ML estimates (not simulated directly):

With ML-HSE06, we obtain for the point defect Mg(Al) in orthorhombic AlGa2N3 (Imm2) (remark: further charges may be stable) a transition level ε(0/-) measured from the VBM of 0.48 eV. Calculations on monoclinic AuBr6Ge2 (P2_1/c) with ML-r2SCAN+rVV10 yield a predicted electronic band gap of 0.65 eV. Calculations on amorphous Zr54Ta25Al21 oxide with ML-r2SCAN+rVV10 (remark: a learned potential made the glass) yield a formation energy of -3.40 eV per atom. Calculations on the a-Al2O3–Ta3Hf interface with ML-r²SCAN (remark: a learned potential made the glass; this method failed a lab check) yield an effective gate work function φm,eff of 3.74 eV. With ML-PBEsol, we obtain for monoclinic GeSbTe3 (C2/c) a static εr of 44.3. Calculations on P63/mmc Lu(10-10) on P21 HfZrO4(001) [ferroelectric hafnia (100)] with ML-r2SCAN+rVV10 (remark: this method failed a lab check) yield an ideal work of separation of 2.66 J m⁻². Calculations on Cl on O's site in Na2CdO2 (Pbcn) with ML-HSE06 (remark: further charges may be stable) yield a transition level ε(+/0) measured from the VBM of 2.32 eV. Calculations on RbNaNiAs2 (Cmcm) with ML-r²SCAN yield an ε_elec from r2SCAN of 9.6.